Machine-learning estimates, not calculations

1. Pd3Sn(111) (Pm-3m)/SrZn2P2(0001) (P-3m1) interface: ML-estimated r2SCAN+rVV10 (remark: this method failed a lab check: work of separation) work of separation (WoS) 1.45 J/m2
2. Mo5Si3(110) (I4/mcm)/Zn2PN3(100) (Cmc21) interface: ML-estimated r2SCAN+rVV10 (remark: this method failed a lab check: work of separation) work of separation (WoS) 1.94 J/m2
3. ErAs(100) (Fm-3m)/NbO(100) (Pm-3m) interface: ML-estimated r2SCAN+rVV10 work of separation (WoS) 2.97 J/m2
4. ZrSi2(001) (Cmcm)/SrIn2P2(0001) (P63/mmc) interface: ML-estimated r2SCAN+rVV10 (remark: this method failed a lab check: work of separation) work of separation (WoS) 1.61 J/m2
5. NbSi2(10-11) (P6222)/Ga2O3(01-12) (R-3c) interface: ML-estimated r2SCAN+rVV10 (remark: this method failed a lab check: work of separation) work of separation (WoS) 1.88 J/m2
6. Y(0001) on a NaF(110) substrate: ML-estimated r2SCAN+rVV10 (remark: this method failed a lab check: a work of adhesion's change between two substrates) interfacial cleavage energy 0.87 J/m2
7. Co(0001) on a Ti-terminated TiB2(0001) substrate: ML-estimated r2SCAN+rVV10 (remark: this method has passed no lab check, and failed one on pairs that react) interfacial cleavage energy 5.27 J/m2
8. Sc(0001) on a CaO(001) substrate: ML-estimated r2SCAN+rVV10 (remark: this method failed a lab check: a work of adhesion's change between two substrates) interfacial cleavage energy 1.07 J/m2
9. V6Si5(110) (Ibam)/Si(110) (Fd-3m) interface: ML-estimated r2SCAN+rVV10 (remark: this method failed a lab check: work of separation) work of separation (WoS) 3.13 J/m2
10. InTe(100) (Fm-3m)/HfGe2(010) (Cmcm) interface: ML-estimated r2SCAN+rVV10 work of separation (WoS) 1.1 J/m2
11. HgCdTe2(100) (P-4m2) [zincblende (110)]/MgMoN2(10-10) (P63/mmc) interface: ML-estimated r2SCAN+rVV10 work of separation (WoS) 0.99 J/m2
12. HgCdTe2(100) (P-4m2) [zincblende (110)]/ScAuSn(110) (F-43m) interface: ML-estimated r2SCAN+rVV10 work of separation (WoS) 1.66 J/m2